| crystal | symmetry | theory | formation energy [eV per atom] |
|---|---|---|---|
| Dy3Ga2Co6Pt26 | P2/c | ML-r2SCAN meta-GGA | -0.5 |